CaLa₂O₄ (space group Pnma) was studied in ML-HSE, where its estimated minimum direct band gap with spin-orbit coupling equals 4.51 eV. a-Ga₂O₃-SrO-SiO₂ (32.3 mol% SiO₂ and 29 mol% Ga₂O₃, balance SrO) was studied in ML-r2SCAN+rVV10 (remark: a learned potential made the glass), where its average number of nearest neighbors per cation equals 4.98. K₄La₃NpSe₈ (space group R3̄m) was studied in ML-r2SCAN+rVV10, where its splitting between the top valence band and the next same-spin band equals 0.006 eV. Within ML-HSE, HfSe2S (space group P21/m) is found to have an estimated band-gap energy (incl. SOC) of 0.96 eV. Within ML-r²SCAN, BaGeTi3O9 (space group P-6c2) is found to have a hole DOS effective mass of 7.0 m_e. Within ML-r2SCAN+rVV10, K₄SiSe₄ (space group P4₂/nmc) is found to have a DOS effective mass md* of the conduction band of 0.37 m_e. Ba₂Zn₇In₃Ni₂Pt (space group P6̄2m) was studied in ML-r²SCAN, where its largest intraband plasma frequency equals 4.58 eV. A neutral nitrogen-site vacancy in La₃Ti₂N₆ (space group I4/mmm) was studied in ML-r²SCAN, where its change in net magnetic moment per vacancy equals -0.003 μ_B. GaVO₄ (space group I4̄) was studied in ML-r²SCAN, where its vibrational free energy F_vib at T = 298 K equals 40 meV atom⁻¹. BaNbCrMn (space group P4mm) was studied in ML-r²SCAN, where its volume per atom equals 23.8 A^3/atom. Within ML-r2SCAN+rVV10, CrS₂ (space group I4/mmm) is found to have a density of states at the Fermi level with spin-orbit coupling of 0.545 per eV per atom. Within ML-HSE06 with spin–orbit coupling, In0.25Ga0.75As0.25P0.75/InP on GaAs(110) is found to have an estimated Eg(In₀.₂₅Ga₀.₇₅As₀.₂₅P₀.₇₅) of 1.75 eV. Sc₆In₄FeNiGe₆ (space group P6̄2m) was studied in ML-r²SCAN, where its largest on-site spin moment (sphere-integrated) equals 1.94 μ_B. Within ML-r²SCAN, Al₂Zn₆Te₆Se₃ (space group Pc) is found to have a largest squared thickness coupling factor of 0.07 %. Ag₂PdF₄ (space group I4/mmm) was studied in ML-r2SCAN shifted to the HSE06 gap, where its ideal solar cell efficiency for a 0.5 μm thick absorber with direct absorption only equals 1.0 %. Within ML-r2SCAN+rVV10, PtRhS₄ (space group C2/m) is found to have a resistivity–mean free path product (ρλ) of 23.7 ×10⁻¹⁶ Ω m². TiO₂ (101) [I4₁/amd] deposited on cubic SnTe (100) was studied in ML-r2SCAN+rVV10 with HSE06 band edges, where its conduction-band offset (TiO₂ minus SnTe) equals -0.45 eV. Within ML-r²SCAN, Ca2Cu3AuSb4 (space group P-4m2) is found to have an optical reflectivity R at 650 nm of 41.9 %. Within ML-r²SCAN, Pt4IrCo (space group C2/m) is found to have a reflectance at the local minimum of the reflection spectrum of 66.3 %. Within ML-r²SCAN, Pt2AlGe (space group P4/mmm) is found to have a magnetic moment of 0.000 μB/atom. Within ML-r2SCAN+U, ZnCO₃ (space group R3̄c) (300 K) is found to have a median vg of heat-carrying phonons of 3.28 km/s. A (1 0 0) slab of LaZn (space group Pnma) was studied in ML-r²SCAN, where its direction-averaged surface stress (tensile positive) equals 0.95 N/m. Ca₃BeSe₄ (space group Pmn2₁) (300 K) was studied in ML-r2SCAN+rVV10, where its κL,c equals 3.29 W/m·K. Within ML-r2SCAN+rVV10 with HSE06 band edges, I-42d AgAlTe2(103) on Fd-3m Ge(111) is found to have a conduction-band offset (AgAlTe₂ minus Ge) of 0.45 eV. Ca₆Na₁₄ZnTl₁₈ (space group Pm3̄) was studied in ML-r²SCAN, where its spin-orbit-corrected formation energy per atom equals -0.32 eV/atom. Substitutional manganese on the indium site in Ba₂InNbO₆ (space group Fm3̄m) (growth conditions most conducive to defect formation) was studied in ML-r2SCAN with HSE06 band edges (remark: further charges may be stable), where its ΔEf(q = -1) with the Fermi energy at the VBM equals 2.95 eV. Ga2WN4 (space group R32) was studied in ML-r²SCAN, where its electron Fröhlich coupling constant equals 1.10. InPd2Sn2 (space group C2/m) was studied in ML-r²SCAN, where its imaginary part of the dielectric constant due to interband transitions at 2 eV equals 22.1. MnRuSb (space group F4̄3m) was studied in ML-r²SCAN, where its magnetization equals 0.680 T. Within ML-r²SCAN, PaNb₇Bi₁₆O₄₀F₈ (space group P1) is found to have a lower limit of lattice thermal conductivity of 0.782 W/m·K. A neutral gold-site vacancy in Ca₃AuN (space group Pnma) (gold-rich environment) was studied in ML-r²SCAN, where its defect formation energy (no ionic relaxation) equals 2.21 eV. Within ML-r2SCAN+rVV10, Ba5PdSe6 (space group C2/m) is found to have a vibrational free energy F_vib at T = 600 K of -236 meV atom⁻¹.